Surrogate-model predictions

Crystal & Space group & System & Method & Result \\
\hline
theta-aluminum(III) oxide & - & pair made of a vanadium interstitial and substitutional selenium on the oxygen site & ML-predicted hybrid DFT (HSE06) & pair binding energy (Se_{O}^0 + vanadium_{i}^+ → (Se_{O}–vanadium_{i})^+, > 0 is attractive) 0.3 eV \\
gallium mononitride & - & pair made of substitutional yttrium on the gallium site and substitutional lanthanum on the gallium site & ML-predicted hybrid DFT (HSE06) & pair binding energy (neutral defects, > 0 is attractive) -0.05 eV \\
fluorite calcium difluoride & - & pair made of a hydrogen interstitial and substitutional tungsten on the calcium site & estimated hybrid DFT (HSE06) & pair binding energy (W_{Ca}^- + H_{i}^- → (W_{Ca}–H_{i})^2-, > 0 is attractive) 0.67 eV \\
hexagonal lanthanum sesquioxide & - & pair made of substitutional antimony on the lanthanum site and substitutional phosphorus on the oxygen site & ML-estimated hybrid DFT (HSE06) & pair binding energy (neutral defects, > 0 is attractive) 1.35 eV \\
magnesium monoxide & - & pair made of a nitrogen interstitial and substitutional rhenium on the magnesium site & ML-hybrid DFT (HSE06) & pair binding energy (neutral defects, > 0 is attractive) 3.15 eV \\
elemental silicon & - & pair made of a vanadium interstitial and a chlorine interstitial & ML-predicted hybrid DFT (HSE06) & pair binding energy (neutral defects, > 0 is attractive) 1.41 eV \\
monoclinic HfO2 & P21/c & Cu on Hf's site next to a vacancy of Hf & ML-hybrid DFT (HSE06) & pair binding energy (EF = Ev + Eg/2, > 0 is attractive) -0.5 eV \\
hafnon (hafnium(IV) silicate) & - & pair made of a vacant oxygen site and substitutional antimony on the hafnium site & ML-hybrid DFT (HSE06) & pair binding energy (Sb_{Hf}^- + Va_{O}^- → (Sb_{Hf}–Va_{O})^2-, > 0 is attractive) 1.59 eV \\